Estimates, from a fitted model

Columns: ML-estimated fundamental gap [eV]; ML-estimated bulk modulus [GPa]; ML-estimated average volume per atom [Å³]; ML-estimated Debye temperature [K]
LiCo0.72Mn1.28O4 | 1.5 113 9.83 506
SbTa9O25 | 4.1 189 12.59 351
YHO2 | 5.8 103 11.12 473
ZnGeS3 | 3.0 35.0 21.4 271
Mg7GeP6 | 1.8 60 20.4 432
Na0.8Li1.2Se | 3.4 31.3 20.3 335
Ag2CdSnS4 | 1.8 51 24.2 204
Rb3TeAu3I16 | 1.2 12.0 41.5 97.6
Nb2.8Mo0.2Br8 | 0.49 23.9 26.0 173
MgAl4NiSe8 (space group No. 81) | 2.1 45.2 23.4 259
In0.24Ga0.76P | 2.2 82 21.5 400
Sn0.92B0.08O2 | 3.9 209 11.64 529
Hf0.5Nb1.5N3.03O0.12 | 1.5 270 10.96 552
CSe2.8S11.2 | 2.7 10.2 25.5 168
Y3WCl3O6 | 3.7 112 14.49 368
Mg0.6Mn0.4GeN2 | 2.9 159 12.02 577
Ba4Ga12Cu2SnSe25 | 2.0 38.7 26.1 220
Rb2CdSi3Se8 | 2.8 20.6 28.9 173
NiIn2Se4 | 1.0 36.0 24.7 184
Er2CuS4 | 1.6 80 21.4 261
Rb2HfCl6 | 5.3 14.6 29.1 161
SrLiBiO3 | 3.0 48.7 15.40 270
Zn0.7Cu0.3S | 2.2 81 19.01 325
Na3ZnB5O3.4S6.6 | 3.7 25.3 18.29 299